Surrogate-model predictions

{"formula": "cubic Yb(110)/trigonal Ti3O(10-10)", "xc": "ML-predicted r²SCAN+rVV10", "work of interfacial separation [J/m^2]": 1.8}
{"formula": "Fd-3m Si(100) on P-62m CaP(10-10)", "xc": "ML-predicted r²SCAN+rVV10", "work of interfacial separation [J/m^2]": 1.87}
{"formula": "P63/mmc TiSe(10-10) on P-4m2 AlInP2(100) [zincblende (110)]", "xc": "ML-predicted r²SCAN+rVV10", "remark": "this method failed a lab check: work of separation", "work of interfacial separation [J/m^2]": 0.61}
{"formula": "Fm-3m LaH2(111) on P63/mmc Ru(0001)", "xc": "ML-predicted r²SCAN+rVV10", "work of interfacial separation [J/m^2]": 2.97}
{"formula": "hexagonal Pd2Si(10-10)/tetragonal CaCrO4(110)", "xc": "ML-predicted r²SCAN+rVV10", "remark": "this method failed a lab check: work of separation", "work of interfacial separation [J/m^2]": 1.01}
{"formula": "Al(001) on W-ended WC(0001) (tungsten carbide structure)", "xc": "ML-predicted r²SCAN+rVV10", "remark": "this method has passed no lab check, and failed one on pairs that react", "work of separation (WoS) [J/m^2]": 4.21}
{"formula": "rhombohedral Sb(0001)/hexagonal NbN(10-10)", "xc": "ML-predicted r²SCAN+rVV10", "work of interfacial separation [J/m^2]": 0.47}
{"formula": "orthorhombic LaRh(010)/trigonal Nd2O3(0001)", "xc": "ML-predicted r²SCAN+rVV10", "remark": "this method failed a lab check: work of separation", "work of interfacial separation [J/m^2]": 0.88}
{"formula": "cubic Th(100)/cubic ZrW2(100)", "xc": "ML-predicted r²SCAN+rVV10", "work of interfacial separation [J/m^2]": 3.63}
{"formula": "tetragonal Ir3Si(110)/cubic ZrRu(110)", "xc": "ML-predicted r²SCAN+rVV10", "work of interfacial separation [J/m^2]": 5.62}
{"formula": "monoclinic Ni3Sn4(100)/rhombohedral CaSnF6(01-12)", "xc": "ML-predicted r²SCAN+rVV10", "remark": "this method failed a lab check: work of separation", "work of interfacial separation [J/m^2]": 0.78}
{"formula": "hexagonal Zn(0001)/cubic BaZrO3(100)", "xc": "ML-predicted r²SCAN+rVV10", "remark": "this method failed a lab check: work of separation", "work of interfacial separation [J/m^2]": 0.82}
{"formula": "P63/mmc Na3P(0001) on Fd-3m C(111)", "xc": "ML-predicted r²SCAN+rVV10", "work of interfacial separation [J/m^2]": 1.33}
{"formula": "cubic V(100)/hexagonal TaB2(10-11)", "xc": "ML-predicted r²SCAN+rVV10", "work of interfacial separation [J/m^2]": 4.37}
{"formula": "cubic YAg(110)/tetragonal Ni3P(110)", "xc": "ML-predicted r²SCAN+rVV10", "work of interfacial separation [J/m^2]": 2.88}
{"formula": "tetragonal FePt(100)/cubic Ge(100)", "xc": "ML-predicted r²SCAN+rVV10", "remark": "this method failed a lab check: work of separation", "work of interfacial separation [J/m^2]": 2.65}
{"formula": "cubic Co(111)/cubic NiSi2(110)", "xc": "ML-predicted r²SCAN+rVV10", "work of interfacial separation [J/m^2]": 3.82}
{"formula": "Fd-3m ZrW2(110) on C2/c Ta6S(10-1)", "xc": "ML-predicted r²SCAN+rVV10", "work of interfacial separation [J/m^2]": 5.54}
{"formula": "cubic NdSe(100)/cubic CsCl(100)", "xc": "ML-predicted r²SCAN+rVV10", "remark": "this method failed a lab check: work of separation", "work of interfacial separation [J/m^2]": 0.51}
{"formula": "tetragonal PdHg(110)/hexagonal MgB2(10-10)", "xc": "ML-predicted r²SCAN+rVV10", "work of interfacial separation [J/m^2]": 2.32}
{"formula": "hexagonal Co(10-10)/hexagonal Cr2AlC(0001)", "xc": "ML-predicted r²SCAN+rVV10", "work of interfacial separation [J/m^2]": 5.07}
{"formula": "P63/mmc AgCoO2(0001) on P-3m1 CaZn2P2(10-11)", "xc": "ML-predicted r²SCAN+rVV10", "work of interfacial separation [J/m^2]": 1.62}
{"formula": "tetragonal ZrO2(100)/tetragonal Ba2OTe(001)", "xc": "ML-predicted r²SCAN+rVV10", "work of interfacial separation [J/m^2]": 0.49}
{"formula": "Fd-3m Lu2Sn2O7(110) on Pnma GdAlO3(001)", "xc": "ML-predicted r²SCAN+rVV10", "work of interfacial separation [J/m^2]": 1.5}